- a-Ge16As22Se62: ML-r²SCAN with HSE06's shift (remark: a learned potential made the glass; this method failed a lab check) estimated Tauc optical gap 1.7 eV
- amorphous Si18Se64S18: ML-r²SCAN with HSE06's shift (remark: a learned potential made the glass; this method failed a lab check) estimated Tauc optical gap 1.8 eV
- amorphous Al76C20Y4 oxynitride with 33% N: ML-r²SCAN with HSE06's shift (remark: a learned potential made the glass; this method failed a lab check) estimated Tauc optical gap 4.6 eV
- a-Sn9Ge58Sb7Te26: ML-r²SCAN with HSE06's shift (remark: a learned potential made the glass; this method failed a lab check) estimated Tauc optical gap 0.3 eV
- amorphous Si58Ga39Ni3 oxide: ML-r²SCAN with HSE06's shift (remark: a learned potential made the glass; this method failed a lab check) estimated Tauc optical gap 4.8 eV
- amorphous Si76Hf24 oxynitride with 83% N: ML-r²SCAN with HSE06's shift (remark: a learned potential made the glass; this method failed a lab check) estimated Tauc optical gap 3.8 eV
- a-Hf0.97Al0.03O0.794N0.794: ML-r²SCAN with HSE06's shift (remark: a learned potential made the glass; this method failed a lab check) estimated Tauc optical gap 3.2 eV
- amorphous Zn60W22Ge13Si5 oxide: ML-r²SCAN with HSE06's shift (remark: a learned potential made the glass; this method failed a lab check) estimated Tauc optical gap 4.0 eV